ML estimates for materials that may not exist (not calculations).

Formula; Space group; Method; ZPVE [meV per atom]
ScVO₈Se₂; Cm; ML-DFT-r2SCAN; 71.6